Predictions of a model fitted to DFT for known or invented materials (not first-principles results)

We ran ML-r²SCAN+rVV10 on NaAl3Te5 [R32, no. 155] and found that its hole density of states mass is 3.46 m_e. We ran ML-r²SCAN+rVV10 on LaYTeSe [R3m, no. 160] and found that its permittivity at 633 nm (ε2) is 4.1. When BiSbS4 [Cm, no. 8] is calculated with ML-HSE06, the predicted least direct gap is 1.63 eV. We ran ML-r²SCAN+U and PBEsol+U on PbV4O9 [P2/c] and found that its total infrared intensity is 18075 km/mol. When LaP2 [I41/amd] is calculated with ML-r²SCAN, the cohesive energy is 4.72 eV/atom. When InGaF6 [R-3] is calculated with ML-r²SCAN, the hole mass (along c) is 5.7 m_e. We ran ML-r²SCAN+rVV10 on Mg6H12N2Al2 [P21/c] and found that its electron density of states mass is 0.77 m_e. We ran ML-r²SCAN on Li8CaCd4 [I4/mmm, no. 139] and found that its states at Fermi level is 0.427 per eV per atom. When Rb4Na3LiTi2Te8 [C222, no. 21] is calculated with ML-r²SCAN+rVV10, the electron density of states mass is 3.5 m_e. We ran ML-PBEsol+U on CrO (chromium(II) oxide) [P21/c, no. 14] and found that its elastic constant (C66) is 47.8 GPa. When RbGeRhF6 [P3m1, no. 156] is calculated with ML-r²SCAN+U shifted to the HSE06 gap, the onset of direct absorption at 10 per μm is 4.88 eV. We ran ML-r²SCAN+rVV10 on the Ru(0001)/Si-terminated W5Si3(110) (W5Si3 structure) interface (remark: this method failed a lab check) and found that its contact angle is 71 degrees.